# Neural-network predictions for real and hypothetical materials (not first-principles results)

LaNi3 on Si(001), with segregated In / ML-r2SCAN with HSE06 band edges (remark: this method failed a lab check) / φ_Bp 0.75 eV
ScRu on GaSb(001) / ML-r2SCAN with HSE06 band edges (remark: this method failed a lab check) / φ_Bp 0.32 eV
Pt5Ga3 on Si(001), with segregated Mo / ML-r2SCAN with HSE06 band edges (remark: this method failed a lab check) / φ_Bp 0.47 eV
TiC in contact with 4H-SiC(0001) / ML-r2SCAN with HSE06 band edges (remark: this method failed a lab check) / φ_Bp 1.92 eV